Machine-learning estimates, not calculations

Formula	Space group	System	Functional	Remark	Result
Hf0.5Zr0.5O2 in hafnia's polar orthorhombic form, with Hf and Zr in alternate (001) planes	-	complex of Li occupying one Zr site and an interstitial Na atom at nearest-neighbour separation	surrogate HSE06	shallow levels aren't counted	ε(+1/0) above the valence band maximum 0.85 eV
hexagonal La2O3	P-3m1	complex of Fe replacing a La atom and a Cu atom at an interstitial site	estimated HSE06	shallow levels aren't counted	-1/-2 ionization level above the VBM 4.45 eV
wurtzite GaN	P63mc	Be substituting for Ga adjacent to the Cr interstitial	ML-HSE06	shallow levels aren't counted	transition level above valence band (+1/0) 2.41 eV
monoclinic HfO2	-	nearest-neighbor pair of a Li atom at an interstitial site and interstitial C	ML-predicted HSE06	shallow levels aren't counted	transition level above valence band (+5/+3) 2.63 eV
monoclinic ZrO2	-	C on Zr's site next to Sr on Zr's site	ML-estimated HSE06	shallow levels aren't counted	-2/-4 thermodynamic level (from VBM) 4.64 eV
θ-Al2O3	-	Ni_Al-S_O complex	ML-estimated HSE06	shallow levels aren't counted	ε(-1/-2) above the valence band maximum 5.86 eV
zircon-type HfSiO4	-	Ta_Hf substitution beside a La atom occupying a Si site	ML-estimated HSE06	shallow levels aren't counted	transition level for +3/+2 relative to the VBM 0.01 eV
zinc-blende ZnSe	F-43m	Sr on Zn's site next to interstitial Co	ML-predicted HSE06	shallow levels aren't counted	+1/0 thermodynamic level (from VBM) 2.42 eV
quartz-type GeO2	-	aluminum at a germanium site beside silver on the germanium site	ML-HSE06	shallow levels aren't counted	transition level for +1/0 relative to the VBM 0.9 eV
cubic indium(III) oxide	-	pair made of vanadium in an interstitial position and a substitutional C impurity at the O site	ML-estimated DFT-HSE06	shallow levels aren't counted	transition level above valence band (+5/+3) 1.41 eV
diamond-cubic Ge	Fd-3m	Sb_Ge-Fe_i pair	ML-predicted HSE06	shallow levels aren't counted	(+2/+1) level measured from the valence band maximum 0.18 eV
3C-SiC	F-43m	1NN complex of Be substituting for Si with substitutional N on the C site	ML-estimated HSE06	shallow levels aren't counted	ε(0/-1) referenced to the valence band edge 0.6 eV